A fitted model's guesses for possibly hypothetical materials

With ML-r²SCAN, we obtain for GaTaO4 (Pnc2) a static εr of 24.

Calculations on the 1L-ZrSe2/Ti2CCl2 interface with ML-r2SCAN+rVV10 yield a Wad (unrelaxed) of 0.2 J m-2.

Calculations on vacancy-mediated Pt self-diffusion in Ni3HIrPt4 (R3m) (path: the easiest) with ML-r2SCAN on a learned potential's paths yield a migration barrier Em of 1.4 eV.

With ML-r2SCAN+rVV10, we obtain for CsSn2Hg2Br3Cl12 (P-1) an electron band mass of 2.4 m0.